Approximate values from a learned model (not first-principles results):

When Sc3Si2 in P4/mbm is calculated with ML-PBEsol, the modulus of elasticity in shear is 66 GPa.
We ran ML-PBEsol on PuZr$_7$Rh$_3$N$_4$ in C2/m, #12 and found that its modulus of elasticity in shear is 83 GPa.
We ran ML-r2SCAN+rVV10 on TaV$_2$Sb$_2$Au$_7$ in P$\bar{3}$, #147 and found that its modulus of elasticity in shear is 30 GPa.
When Zr3Sc8C4O7 in P-6m2 is calculated with ML-r2SCAN, the modulus of elasticity in shear is 129 GPa.